# Approximate values from a learned model for materials that may not exist (not simulated directly)

With ML-r2SCAN with HSE06 band edges, we obtain for Al substituting for Si in SiTe2 [P3221] (remark: further charges may be stable) a (−1/0) defect level above the top of the valence band of 0.25 eV.
Calculations on amorphous B78Sr22 oxide with ML-r2SCAN+rVV10 (remark: a learned potential made the glass) yield a mass per unit volume of 2.84 g/cm^3.
With ML-r2SCAN+rVV10, we obtain for single-layer WSSe (S side down)/Pd(100) a W_ad (unrelaxed) of 1.50 J m⁻².
With ML-r2SCAN with HSE06 band edges, we obtain for Ca vacancy in Ca12Mg3Si2Ge4N18 [P-1] (in the growth that favours it most) (remark: further charges may be stable) a formation energy (E_F = E_g/2) of 1.73 eV.
Calculations on an In antisite on the Cu site in CuInS2 [P63/mmc] with ML-DD-RSH-CAM (remark: further charges may be stable) yield a (0/+1) defect level above the top of the valence band of 1.47 eV.
With ML-optB88-vdW, we obtain for AgCuSe2 [P21/c] a ΔE_f of -0.07 eV atom⁻¹.
With ML-r2SCAN+rVV10 with HSE06 band edges, we obtain for single-layer ZrNCl/TaS2 (remark: this method failed a lab check) an n-type barrier height of 1.51 eV.
Calculations on La5Ge2Te2 [Cmce] with ML-r2SCAN yield a resistivity ρ at 300 K of 195 uOhm cm.